Approximate values from a learned model for known or invented materials (not simulated directly).

[ML-DFT (r2SCAN)] Sc3Y/ZrO2 (remark: a learned potential made the glass): ideal work of separation with unrelaxed surfaces = 5.02 J m⁻²
[ML-DFT (r2SCAN)] VRh/BP(110) stack: specific interfacial energy = 1.06 J m⁻²
[ML-r²SCAN+rVV10] a-Si0.5La0.3Al0.2O1.75 (remark: a learned potential made the glass): E_form = -3.30 eV atom⁻¹
[ML-r²SCAN+rVV10] ZrO2(111) (baddeleyite type)/Pt3Sn(111) interface (remark: this method failed a lab check): interfacial work of separation = 0.99 J m⁻²
[ML-DFT (r2SCAN)] Li2ZnSiO4 (space group Pmn21): electron effective mass m* = 0.48 m0
[ML-DFT (r2SCAN)] Ba in Ti at 800 K: free energy of solute segregation to grain boundaries = -0.59 eV
[ML-r²SCAN+rVV10] a-Al0.59Si0.34Zr0.07O1.7 (remark: a learned potential made the glass): elastic modulus = 112 GPa
[ML-DFT (r2SCAN)] AuMg4Te3 (space group P4/mmm, tetragonal): shear modulus = 17.2 GPa